Approximate values: calculated results with some random noise added.

Method: approximate PBE0; property: transition level (+4/+3) above Ev; structure: F on O's site next to N on O's site in rhombohedral LaAlO3 (R-3c) (remark: the host may rearrange around F_O–N_O(+3)); value: about 1.9 eV.
The transition level (+8/+6) above Ev obtained with approximate PBE0 for the C_O–V_O pair in monoclinic ZrO2 (P21/c, No. 14) (remark: C_O–v_O(+8) is lower with its parts further apart; the host may rearrange around C_O–v_O(+8); C_O–v_O(+8) may not be converged; C_O–v_O(+6) may not be converged) is 2.2 eV.
The approximate HSE06 number for the transition level (−2/−4) above Ev of the Zr_Si–V_Si pair in alpha-quartz SiO2 (P3221, No. 154) (remark: Zr_Si–v_Si(-2) can rearrange into a lower defect; Zr_Si–v_Si(-2) may not be converged; Zr_Si–v_Si(-4) can rearrange into a lower defect; Zr_Si–v_Si(-4) has rearranged away from the named sites; Zr_Si–v_Si(-4) may not be converged; Zr_Si–v_Si can rearrange into a lower defect) is 5.88 eV.
The double donor level (+2/+1) above Ev obtained with approximate HSE06 for the V_O–V_Sn pair in cassiterite (SnO2) (remark: v_O–v_Sn(+2) can rearrange into a lower defect; the host may rearrange around v_O–v_Sn(+2); a lower state of v_O–v_Sn(+2) may be missing; the host may rearrange around v_O–v_Sn(+1); v_O–v_Sn can rearrange into a lower defect) is 1.4 eV.
System: the Zr_Hf–V_O pair in monoclinic HfO2; functional: approximate r²SCAN; double acceptor level (−1/−2) above Ev: 5.10 eV.
Applied to the S_C defect in cubic diamond (C), approximate r²SCAN gives the double donor level (+2/+1) above Ev as about 2.3 eV.
If approximate HSE06 is used for the Si_N–H_i pair in beta-Si3N4, the resulting transition level (0/−2) above Ev is 4.84 eV.
The approximate HSE06 value of the double donor level (+2/+1) above Ev for N on O's site next to a vacancy of Ga in InGaZnO4 (P2/m, an ordered alloy) (remark: the host may rearrange around N_O–v_Ga(+2); the host may rearrange around N_O–v_Ga(+1)) is 1.9 eV.
Result for the Ge_La–N_O pair in A-type La2O3 (remark: Ge_La–N_O(+8) may not be converged; Ge_La–N_O(+6) may not be converged), approximate PBE0 level, transition level (+8/+6) above Ev: 1.1 eV.
Using approximate PBE0, we find that the transition level (0/−2) above Ev for the O_N–H_i pair in beta-Si3N4 (P63/m, No. 176) (remark: the host may rearrange around O_N–H_i(0)) is about 5.89 eV.
Using approximate HSE06, we find that the transition level (+3/+1) above Ev for the C_O–Cu_i pair in alpha-Al2O3 (R-3c, No. 167) (remark: the host may rearrange around C_O–Cu_i(+3); a level of C_O–Cu_i may be missing) is 2.8 eV.
We consider Si on La's site next to interstitial H in hexagonal La2O3 (P-3m1), for which the approximate r²SCAN transition level (+2/0) above Ev is 2.9 eV.
The approximate r²SCAN functional places the donor level (+1/0) above Ev for La on Hf's site next to interstitial Cu in monoclinic HfO2 (P21/c) at 1.9 eV.
The approximate HSE06 functional places the transition level (0/−2) above Ev for the P_Si–P_Si pair in low quartz (SiO2) (remark: the host may rearrange around P_Si–P_Si(0); the host may rearrange around P_Si–P_Si(-2)) at 6.73 eV.
The transition level (+1/−1) above Ev obtained with approximate r²SCAN for the Li_Zn–V_O pair in wurtzite ZnO (P63mc, No. 186) is 1.63 eV.
For Sn on Ga's site next to Te on As's site in zinc-blende GaAs (F-43m), we find the approximate HSE06 transition level (+2/0) above Ev to be 1.12 eV.
